Estimates for ideal, clean interfaces

## P-4m2 InGaSb2(001) [zincblende (100)] on Pnnm RuAs2(101)
ML-r2SCAN+rVV10 results
interfacial work of separation: 1.64 J m⁻²

## P63/mmc BaAgSb(0001) on P-3m1 BaMg2Bi2(0001)
ML-r2SCAN+rVV10 results
interfacial work of separation: 0.97 J m⁻²

## GaAs(111)B with a CaAg(010) overlayer
ML-r2SCAN+rVV10 results
remark: this method failed a lab check: work of separation
interfacial work of separation: 1.69 J m⁻²

## AuBr(001) with a MoSe2(0001) overlayer
ML-r2SCAN+rVV10 results
interfacial work of separation: 0.23 J m⁻²

## TbMg(110) with a ScSe(100) overlayer
ML-r2SCAN+rVV10 results
interfacial work of separation: 1.35 J m⁻²

## HfPdSn(110) with a Na2PtO2(001) overlayer
ML-r2SCAN+rVV10 results
interfacial work of separation: 1.52 J m⁻²

## InGaAs2(112) [zincblende (110)] with a TiB2(10-11) overlayer
ML-r2SCAN+rVV10 results
remark: this method failed a lab check: work of separation
interfacial work of separation: 1.67 J m⁻²

## I41/amd Sn(100) on I-42d AgInSe2(103)
ML-r2SCAN+rVV10 results
remark: this method failed a lab check: work of separation
interfacial work of separation: 0.73 J m⁻²

## Ti3InN(100) with a NiMnSb(111) overlayer
ML-r2SCAN+rVV10 results
interfacial work of separation: 3.09 J m⁻²

## LaRh2(110) with a Zr5Si3(10-10) overlayer
ML-r2SCAN+rVV10 results
interfacial work of separation: 4.63 J m⁻²

## ThS2(100) with a PtAs2(100) overlayer
ML-r2SCAN+rVV10 results
interfacial work of separation: 0.85 J m⁻²

## Ba(110) on a scheelite-type SrMoO4(112) substrate
ML-r2SCAN+rVV10 results
remark: this method failed a lab check: a work of adhesion's change between two substrates
interfacial work of separation: 0.98 J m⁻²

## Ag(001) on a FeSi-type CoSi(001) substrate
ML-r2SCAN+rVV10 results
remark: this method has passed no lab check, and failed one on pairs that react
interfacial work of separation: 2.21 J m⁻²

## Ti2O(10-10) with a HfN(100) overlayer
ML-r2SCAN+rVV10 results
interfacial work of separation: 2.97 J m⁻²

## P63/mmc Co(10-10) on Fm-3m NiSi2(110)
ML-r2SCAN+rVV10 results
interfacial work of separation: 3.59 J m⁻²

## Y(0001) on LiGaO2(010) (β-NaFeO2 structure)
ML-r2SCAN+rVV10 results
remark: this method failed a lab check: a work of adhesion's change between two substrates
interfacial work of separation: 2.7 J m⁻²

## GaAs(100) with a ZrSiS(001) overlayer
ML-r2SCAN+rVV10 results
remark: this method failed a lab check: work of separation
interfacial work of separation: 0.38 J m⁻²

## Co2MnGa(100) with a Pd3Sn(111) overlayer
ML-r2SCAN+rVV10 results
interfacial work of separation: 3.69 J m⁻²

## TiAl(101) with a Fe3O4(111) overlayer
ML-r2SCAN+rVV10 results
interfacial work of separation: 3.09 J m⁻²

## P63/mmc Ti(0001) on R-3m Sr2NBr(10-14)
ML-r2SCAN+rVV10 results
remark: this method failed a lab check: work of separation
interfacial work of separation: 1.49 J m⁻²

## LaRhO3(110) with a NbAu2(10-10) overlayer
ML-r2SCAN+rVV10 results
remark: this method failed a lab check: work of separation
interfacial work of separation: 4.76 J m⁻²

## CoSn2(101) with a ZrTe(10-10) overlayer
ML-r2SCAN+rVV10 results
interfacial work of separation: 0.46 J m⁻²

## P63/mmc Os(0001) on P-31m SrSb2O6(10-11)
ML-r2SCAN+rVV10 results
remark: this method failed a lab check: work of separation
interfacial work of separation: 1.71 J m⁻²

## PrOCl(001) with a Hf2Si(001) overlayer
ML-r2SCAN+rVV10 results
remark: this method failed a lab check: work of separation
interfacial work of separation: 0.88 J m⁻²

## NiAl(110) with a TaSe3(001) overlayer
ML-r2SCAN+rVV10 results
interfacial work of separation: 1.07 J m⁻²

## Co2MnSi(110) with a MoP(10-10) overlayer
ML-r2SCAN+rVV10 results
interfacial work of separation: 3.19 J m⁻²

## Fm-3m YH2(111) on Pm-3m TbHg(100)
ML-r2SCAN+rVV10 results
interfacial work of separation: 1.8 J m⁻²

## K3AuO(110) with a Hf3Ge(110) overlayer
ML-r2SCAN+rVV10 results
remark: this method failed a lab check: work of separation
interfacial work of separation: 1.95 J m⁻²

## Ti2AlN(0001) with a LaCd(100) overlayer
ML-r2SCAN+rVV10 results
interfacial work of separation: 2.77 J m⁻²

## PdTe2(0001) with a NbAs(001) overlayer
ML-r2SCAN+rVV10 results
interfacial work of separation: 2.75 J m⁻²

## P6/mmm LaGa2(0001) on Pmmn Cu3Sn(021)
ML-r2SCAN+rVV10 results
interfacial work of separation: 2.35 J m⁻²

## bcc W(111) with a MoSi2(001) overlayer
ML-r2SCAN+rVV10 results
interfacial work of separation: 4.65 J m⁻²